Values estimated by a neural network for real and hypothetical materials.

Li6Zr4S12O23 (P-1, triclinic) / ML-r2SCAN meta-GGA / electron polaron binding energy: 298 meV
Hf6SiMg (P-6m2, hexagonal) / ML-r2SCAN meta-GGA / v_t: 2.16 km s⁻¹
InMoAsO (P4/nmm) / ML-r2SCAN meta-GGA / Debye temp.: 242 K
Ag2ZrF6 (P42/mnm, tetragonal) / ML-r2SCAN+SOC / spin-splitting energy ΔE (VB): 0.00 meV
LaFe3Ni4 (I4/mmm, tetragonal) / ML-r2SCAN meta-GGA / interband ε_2 at 0.5 eV: 61
RbBi(SO4)Cl2 (P212121, orthorhombic) / ML-r2SCAN meta-GGA / electron DOS effective mass: 5.1 mₑ
BaPdSn (P213, cubic) / ML-r2SCAN meta-GGA / elastic constant C44: 17.7 GPa
TaV2B6 (P6/mmm) / ML-r2SCAN meta-GGA / real relative permittivity (n² − k²) at 633 nm: -8.3